ML estimates for possibly hypothetical materials:

With ML-r2SCAN+rVV10 shifted to the HSE06 gap, we obtain for monoclinic B$_2$H$_4$C$_6$S$_6$N$_5$ in P2$_1$/c, monoclinic a direct optical absorption onset E$_{onset}$ at 1 μm⁻¹ of 2.80 eV.
Calculations on Al2Zn3Se2O12 in P21 with ML-DFT-r2SCAN yield a reflectivity below the band gap of 0.095.
With ML-r2SCAN+rVV10, we obtain for orthorhombic Ba$_3$Bi$_2$F in Cmcm, orthorhombic a hyperbolic window width of 0.915 eV.
With ML-DFT-r2SCAN, we obtain for Sc5Mo7N14 in Cm a cohesive energy (E$_{coh}$) of 6.07 eV atom⁻¹.